# Surrogate-model predictions for materials that may not exist

At the ML-r2SCAN+rVV10 level, Sc40V7W (Pnnm) shows a largest atomic moment of 2.03 μB.

At the ML-r2SCAN+U level, Cs4Ni3Ti3Sb2O16 (P2_1/c) shows a largest atomic moment of 1.70 μB.